formula & theory & remark & result \\
\hline
In0.1875Ga0.8125As/In0.3125Al0.6875As0.0625P0.9375 on AlAs0.5P0.5(001) & ML-HSE06 + SOC & this method failed a lab check & valence band offset (In₀.₁₈₇₅Ga₀.₈₁₂₅As relative to In₀.₃₁₂₅Al₀.₆₈₇₅As₀.₀₆₂₅P₀.₉₃₇₅) 0.96 eV \\
InP/InAs₀.₅P₀.₅ heterojunction, (110) orientation, at the in-plane lattice constant of Si₀.₀₉₃₇₅Ge₀.₉₀₆₂₅ & ML-HSE06 + SOC & this method failed a lab check & valence band offset (InP relative to InAs₀.₅P₀.₅) -0.35 eV \\
Hg₀.₁₈₇₅Mg₀.₈₁₂₅S/AlP heterojunction, (110) orientation, at the in-plane lattice constant of GaAs & ML-HSE06 + SOC & this method failed a lab check & valence band offset (Hg₀.₁₈₇₅Mg₀.₈₁₂₅S relative to AlP) -1.22 eV \\
In0.5Ga0.5As/Hg0.5625Mg0.4375S on ZnTe(001) & ML-HSE06 + SOC & this method failed a lab check & valence band offset (In₀.₅Ga₀.₅As relative to Hg₀.₅₆₂₅Mg₀.₄₃₇₅S) 1.06 eV \\
GaSb/Hg₀.₅Cd₀.₅S₀.₆₂₅Se₀.₃₇₅ heterojunction, (001) orientation, at the in-plane lattice constant of InAs & ML-HSE06 + SOC & this method failed a lab check & valence band offset (GaSb relative to Hg₀.₅Cd₀.₅S₀.₆₂₅Se₀.₃₇₅) 1.19 eV \\
Si0.46875Ge0.53125/Si0.9375Ge0.0625 on GaAs(001) & ML-HSE06 + SOC & this method failed a lab check & valence band offset (Si₀.₄₆₈₇₅Ge₀.₅₃₁₂₅ relative to Si₀.₉₃₇₅Ge₀.₀₆₂₅) 0.24 eV \\
InAs₀.₆₂₅P₀.₃₇₅/In₀.₈₇₅Al₀.₁₂₅As heterojunction, (001) orientation, at the in-plane lattice constant of InAs & ML-HSE06 + SOC & this method failed a lab check & valence band offset (InAs₀.₆₂₅P₀.₃₇₅ relative to In₀.₈₇₅Al₀.₁₂₅As) -0.05 eV \\
In₀.₃₇₅Ga₀.₆₂₅Sb/In₀.₄₃₇₅Ga₀.₅₆₂₅As₀.₃₁₂₅Sb₀.₆₈₇₅ heterojunction, (001) orientation, at the in-plane lattice constant of In₀.₂₅Al₀.₇₅Sb & ML-HSE06 + SOC & this method failed a lab check & valence band offset (In₀.₃₇₅Ga₀.₆₂₅Sb relative to In₀.₄₃₇₅Ga₀.₅₆₂₅As₀.₃₁₂₅Sb₀.₆₈₇₅) 0.07 eV \\
Ge/In₀.₂₅Al₀.₇₅As₀.₃₁₂₅P₀.₆₈₇₅ heterojunction, (001) orientation, at the in-plane lattice constant of In₀.₂₅Al₀.₇₅P & ML-HSE06 + SOC & this method failed a lab check & valence band offset (Ge relative to In₀.₂₅Al₀.₇₅As₀.₃₁₂₅P₀.₆₈₇₅) 1.36 eV \\
Hg₀.₄₃₇₅Zn₀.₀₆₂₅Cd₀.₅Te/In₀.₃₁₂₅Al₀.₄₃₇₅Ga₀.₂₅Sb heterojunction, (110) orientation, at the in-plane lattice constant of InAs & ML-HSE06 + SOC & this method failed a lab check & valence band offset (Hg₀.₄₃₇₅Zn₀.₀₆₂₅Cd₀.₅Te relative to In₀.₃₁₂₅Al₀.₄₃₇₅Ga₀.₂₅Sb) -0.16 eV \\
In₀.₇₅Al₀.₁₈₇₅Ga₀.₀₆₂₅P/In₀.₂₅Al₀.₇₅As heterojunction, (110) orientation, at the in-plane lattice constant of GaAs & ML-HSE06 + SOC & this method failed a lab check & valence band offset (In₀.₇₅Al₀.₁₈₇₅Ga₀.₀₆₂₅P relative to In₀.₂₅Al₀.₇₅As) -0.18 eV \\
Si/Si₀.₄₆₈₇₅Ge₀.₅₃₁₂₅ heterojunction, (001) orientation, at the in-plane lattice constant of Si₀.₂₅Ge₀.₇₅ & ML-HSE06 + SOC & this method failed a lab check & valence band offset (Si relative to Si₀.₄₆₈₇₅Ge₀.₅₃₁₂₅) -0.26 eV \\
Al0.375Ga0.625As/AlAs0.75P0.25 on Al0.25Ga0.75As(001) & ML-HSE06 + SOC & this method failed a lab check & valence band offset (Al₀.₃₇₅Ga₀.₆₂₅As relative to AlAs₀.₇₅P₀.₂₅) 0.46 eV \\
In₀.₃₁₂₅Ga₀.₆₈₇₅N/ZnO heterojunction, (10−10) orientation, at the in-plane lattice constant of GaN & ML-HSE06 + SOC & this method failed a lab check & valence band offset (In₀.₃₁₂₅Ga₀.₆₈₇₅N relative to ZnO) 0.23 eV \\
Ge/Zn₀.₅Cd₀.₅S₀.₂₅Se₀.₇₅ heterojunction, (001) orientation, at the in-plane lattice constant of GaAs & ML-HSE06 + SOC & this method failed a lab check & valence band offset (Ge relative to Zn₀.₅Cd₀.₅S₀.₂₅Se₀.₇₅) 1.44 eV \\
In₀.₁₈₇₅Al₀.₃₇₅Ga₀.₄₃₇₅As/Al₀.₁₂₅Ga₀.₈₇₅As₀.₆₂₅Sb₀.₃₇₅ heterojunction, (001) orientation, at the in-plane lattice constant of GaAs & ML-HSE06 + SOC & this method failed a lab check & valence band offset (In₀.₁₈₇₅Al₀.₃₇₅Ga₀.₄₃₇₅As relative to Al₀.₁₂₅Ga₀.₈₇₅As₀.₆₂₅Sb₀.₃₇₅) -0.63 eV \\
ZnO/Al₀.₉₃₇₅Ga₀.₀₆₂₅N heterojunction, (0001) orientation, at the in-plane lattice constant of Mg₀.₁₈₇₅Zn₀.₈₁₂₅O & ML-HSE06 + SOC & this method failed a lab check & valence band offset (ZnO relative to Al₀.₉₃₇₅Ga₀.₀₆₂₅N) 0.44 eV \\
Al₀.₃₇₅Ga₀.₆₂₅P₀.₈₁₂₅Sb₀.₁₈₇₅/In₀.₁₂₅Al₀.₁₈₇₅Ga₀.₆₈₇₅As heterojunction, (110) orientation, at the in-plane lattice constant of Si & ML-HSE06 + SOC & this method failed a lab check & valence band offset (Al₀.₃₇₅Ga₀.₆₂₅P₀.₈₁₂₅Sb₀.₁₈₇₅ relative to In₀.₁₂₅Al₀.₁₈₇₅Ga₀.₆₈₇₅As) -0.25 eV \\
In₀.₀₆₂₅Ga₀.₉₃₇₅As₀.₁₂₅Sb₀.₈₇₅/GaSb heterojunction, (110) orientation, at the in-plane lattice constant of GaSb & ML-HSE06 + SOC & this method failed a lab check & valence band offset (In₀.₀₆₂₅Ga₀.₉₃₇₅As₀.₁₂₅Sb₀.₈₇₅ relative to GaSb) -0.04 eV \\
Al₀.₅₆₂₅Ga₀.₄₃₇₅N/In₀.₃₇₅Al₀.₅Ga₀.₁₂₅N heterojunction, (0001) orientation, at the in-plane lattice constant of AlN & ML-HSE06 + SOC & this method failed a lab check & valence band offset (Al₀.₅₆₂₅Ga₀.₄₃₇₅N relative to In₀.₃₇₅Al₀.₅Ga₀.₁₂₅N) -0.70 eV \\
AlAs₀.₁₂₅P₀.₇₅Sb₀.₁₂₅/Ge heterojunction, (001) orientation, at the in-plane lattice constant of GaSb & ML-HSE06 + SOC & this method failed a lab check & valence band offset (AlAs₀.₁₂₅P₀.₇₅Sb₀.₁₂₅ relative to Ge) -0.92 eV \\
In₀.₁₂₅Ga₀.₈₇₅As/AlAs₀.₈₁₂₅Sb₀.₁₈₇₅ heterojunction, (001) orientation, at the in-plane lattice constant of GaAs & ML-HSE06 + SOC & this method failed a lab check & valence band offset (In₀.₁₂₅Ga₀.₈₇₅As relative to AlAs₀.₈₁₂₅Sb₀.₁₈₇₅) 0.24 eV \\
In₀.₁₂₅Ga₀.₈₇₅N/In₀.₁₈₇₅Ga₀.₈₁₂₅N heterojunction, (0001) orientation, at the in-plane lattice constant of AlN & ML-HSE06 + SOC & this method failed a lab check & valence band offset (In₀.₁₂₅Ga₀.₈₇₅N relative to In₀.₁₈₇₅Ga₀.₈₁₂₅N) -0.09 eV \\
InP/In0.0625Al0.5625Ga0.375As0.375Sb0.625 on InP(001) & ML-HSE06 + SOC & this method failed a lab check & valence band offset (InP relative to In₀.₀₆₂₅Al₀.₅₆₂₅Ga₀.₃₇₅As₀.₃₇₅Sb₀.₆₂₅) -0.78 eV \\
AlAs₀.₅₆₂₅P₀.₄₃₇₅/In₀.₆₂₅Al₀.₁₂₅Ga₀.₂₅As₀.₅P₀.₅ heterojunction, (001) orientation, at the in-plane lattice constant of GaAs & ML-HSE06 + SOC & this method failed a lab check & valence band offset (AlAs₀.₅₆₂₅P₀.₄₃₇₅ relative to In₀.₆₂₅Al₀.₁₂₅Ga₀.₂₅As₀.₅P₀.₅) -0.56 eV \\
In₀.₉₃₇₅Al₀.₀₆₂₅As₀.₈₇₅Sb₀.₁₂₅/Al₀.₇₅Ga₀.₂₅As₀.₄₃₇₅Sb₀.₅₆₂₅ heterojunction, (001) orientation, at the in-plane lattice constant of InAs & ML-HSE06 + SOC & this method failed a lab check & valence band offset (In₀.₉₃₇₅Al₀.₀₆₂₅As₀.₈₇₅Sb₀.₁₂₅ relative to Al₀.₇₅Ga₀.₂₅As₀.₄₃₇₅Sb₀.₅₆₂₅) -0.04 eV \\
Hg0.6875Mg0.3125S/In0.6875Ga0.3125As0.375P0.625 on InP(001) & ML-HSE06 + SOC & this method failed a lab check & valence band offset (Hg₀.₆₈₇₅Mg₀.₃₁₂₅S relative to In₀.₆₈₇₅Ga₀.₃₁₂₅As₀.₃₇₅P₀.₆₂₅) -0.72 eV \\
In₀.₄₃₇₅Ga₀.₅₆₂₅As/In₀.₈₇₅Ga₀.₁₂₅As heterojunction, (001) orientation, at the in-plane lattice constant of In₀.₃₇₅Al₀.₆₂₅As & ML-HSE06 + SOC & this method failed a lab check & valence band offset (In₀.₄₃₇₅Ga₀.₅₆₂₅As relative to In₀.₈₇₅Ga₀.₁₂₅As) -0.14 eV \\
Al0.875Ga0.125Sb/In0.375Al0.625As0.5625Sb0.4375 on GaSb(001) & ML-HSE06 + SOC & this method failed a lab check & valence band offset (Al₀.₈₇₅Ga₀.₁₂₅Sb relative to In₀.₃₇₅Al₀.₆₂₅As₀.₅₆₂₅Sb₀.₄₃₇₅) 0.17 eV \\
Si/In0.375Ga0.625As on GaSb(001) & ML-HSE06 + SOC & this method failed a lab check & valence band offset (Si relative to In₀.₃₇₅Ga₀.₆₂₅As) 0.06 eV \\
Si0.40625Ge0.53125Sn0.0625/Si0.21875Ge0.78125 on Ge(001) & ML-HSE06 + SOC & this method failed a lab check & valence band offset (Si₀.₄₀₆₂₅Ge₀.₅₃₁₂₅Sn₀.₀₆₂₅ relative to Si₀.₂₁₈₇₅Ge₀.₇₈₁₂₅) -0.08 eV \\
AlP/In₀.₁₈₇₅Ga₀.₈₁₂₅P heterojunction, (001) orientation, at the in-plane lattice constant of GaAs₀.₆₂₅P₀.₃₇₅ & ML-HSE06 + SOC & this method failed a lab check & valence band offset (AlP relative to In₀.₁₈₇₅Ga₀.₈₁₂₅P) -0.55 eV \\